## Li2SrC3 (I4/mmm), Al_C
ML-r2SCAN with HSE06 band edges results
remark: further charges may be stable
transition level ε(0/+) measured from the VBM: 0.74 eV

## Te10H12Er2O16 (P21/c), Vac_H
ML-r2SCAN+rVV10 with HSE06 band edges results
remark: further charges may be stable; 4f levels left out
transition level ε(0/+) measured from the VBM: 0.62 eV

## Ca2PdO4 (Pbam), F_O
ML-DFT-HSE06 results
remark: further charges may be stable
transition level ε(0/+) measured from the VBM: 1.25 eV

## K3Nb2S11 (C2/c), F_S
ML-r2SCAN with HSE06 band edges results
remark: further charges may be stable
transition level ε(0/+) measured from the VBM: 0.59 eV